{"formula": "AlN(0001) with an ErSb overlayer", "xc": "ML-r2SCAN with HSE06 band edges", "remark": "this method failed a lab check; 4f levels left out", "Schottky barrier height for electrons [eV]": 2.38}
{"formula": "Si(001) with an AuZn overlayer, with Ag segregated at the interface", "xc": "ML-r2SCAN with HSE06 band edges", "remark": "this method failed a lab check", "Schottky barrier height for electrons [eV]": 0.64}